| Formula | Space group | System | Functional | Remark | Result |
|---|---|---|---|---|---|
| NaCa<sub>13</sub>Gd<sub>14</sub>Co<sub>7</sub>O<sub>43</sub> | Pmc2<sub>1</sub> | - | ML-r2SCAN+U | - | formation energy per atom -3.06 eV per atom |
| C23H16O | P-1 | (010) surface | ML-r2SCAN+rVV10 | - | specific surface energy 0.09 J m⁻² |
| amorphous (Ta<sub>2</sub>O<sub>5</sub>)<sub>0.361</sub>(ZnO)<sub>0.517</sub>(SiO<sub>2</sub>)<sub>0.122</sub> | - | - | ML-DFT (r2SCAN) | a learned potential made the glass | ε(0) 15.4 |
| V (vanadium metal) | Fm-3m | (111)-oriented surface | ML-r2SCAN+rVV10 | - | specific surface energy 3.08 J m⁻² |
| SrHf0.75Ti0.25O3/BaZrO3 on BaTiO3(001) | - | - | an ML model of a dielectric-dependent hybrid + SOC | this method failed a lab check | ΔE<sub>v</sub> (SrHf<sub>0.75</sub>Ti<sub>0.25</sub>O<sub>3</sub> relative to BaZrO<sub>3</sub>) 0.08 eV |
| Sr<sub>3</sub>Y<sub>7</sub>Ga<sub>2</sub>Ge<sub>5</sub> | P-62m | - | ML-DFT (r2SCAN) | - | K<sub>0</sub> 56 GPa |
| Cs<sub>3</sub>V<sub>3</sub>S<sub>2</sub>O<sub>7</sub> | Cmm2 | - | ML-r2SCAN+rVV10 | - | formation energy per atom -2.28 eV per atom |
| Cu<sub>5</sub>ScO<sub>4</sub> | P4/mmm | - | ML-DFT (PBEsol) | - | estimated band gap E<sub>g</sub> 0.00 eV |
| film of ZrPd<sub>3</sub> on 4H-SiC(0001) | - | - | ML-r2SCAN with HSE06 band edges | this method failed a lab check | Φ<sub>Bn</sub> 1.58 eV |
| (In,Y)O<sub>x</sub>-inserted amorphous SiO<sub>2</sub>/HfO<sub>2</sub> (inserted cations: 50% In, 50% Y) | - | - | ML-DFT (r2SCAN) | a learned potential made the glass; this method failed a lab check; the HfO2 is largely crystalline | ΔV<sub>T</sub> -0.263 V |
| Zr<sub>3</sub>Cu<sub>3</sub>C | Fd-3m | - | ML-DFT (r2SCAN) | - | α<sub>V</sub>/3 at room temperature 9.3 ppm/°C |
| SnSe(010) [Cmcm] on top of hexagonal MoS<sub>2</sub>(0001) | - | - | ML-r2SCAN+rVV10 with HSE06 band edges | - | ΔE<sub>v</sub> (SnSe relative to MoS<sub>2</sub>) 1.02 eV |
| Ti3CrC | P4/mbm | - | ML-DFT (r2SCAN) | - | estimated band gap E<sub>g</sub> 0.00 eV |
| PdIrN | R3m | - | ML-DFT (r2SCAN) | without LO-TO splitting | highest Γ-point phonon frequency 678 1/cm |
| PbAsS | P2<sub>1</sub>/c | neutral vacant S site, S-rich | ML-DFT (r2SCAN) | - | formation energy E<sub>f</sub> 1.86 eV |
| Rb<sub>6</sub>Ge<sub>2</sub>O<sub>7</sub> | P2<sub>1</sub>/c | substitutional Cr on the Ge site | ML-hybrid DFT (HSE06) | further charges may be stable | (0/1-) level relative to the valence band maximum 4.14 eV |
| PRh<sub>2</sub>Te<sub>3</sub>(100) surface | P2<sub>1</sub>/m | - | ML-RPBE | - | DFT (RPBE) adsorption energy for C* 4.35 eV |
| amorphous Si<sub>0.77</sub>Al<sub>0.16</sub>Sc<sub>0.07</sub>O<sub>1.043</sub>N<sub>0.561</sub> | - | - | ML-DFT (r2SCAN) | a learned potential made the glass | per-atom formation energy -2.25 eV per atom |
| Ta<sub>2</sub>SiTe<sub>4</sub> (2L) | - | - | ML-r2SCAN+rVV10 | this method failed a lab check | work of separation 0.338 J m⁻² |
| amorphous Ni<sub>44</sub>Si<sub>26</sub>P<sub>30</sub> (at.%) | - | - | ML-DFT (r2SCAN) | a learned potential made the glass; the modulus is about 15% above a fully relaxed glass's | Young's modulus E 125 GPa |
| In<sub>2</sub>GaAlGeS<sub>4</sub> | P1 | temperature: 300 | ML-r2SCAN+rVV10 | - | average LTC at room temperature excluding isotope scattering, from r2SCAN Boltzmann transport calculations 6.0 W/m·K |
| Bi<sub>2</sub>NiO<sub>4</sub> | Cmce | neutral vacant Bi site, Bi-rich | ML-r2SCAN+U | - | formation energy E<sub>f</sub> 4.54 eV |
| monolayer WSi2N4 on NbN(100) | - | - | ML-r2SCAN+rVV10 | - | ideal work of separation (unrelaxed) 0.57 J m⁻² |
| AlSb<sub>0.875</sub>P<sub>0.125</sub>/ZnTe<sub>0.6875</sub>S<sub>0.3125</sub> heterojunction, coherently strained to (001)-oriented ZnTe | - | - | ML-HSE06 + SOC | this method failed a lab check | ΔE<sub>v</sub> (AlP<sub>0.125</sub>Sb<sub>0.875</sub> relative to ZnS<sub>0.3125</sub>Te<sub>0.6875</sub>) 0.42 eV |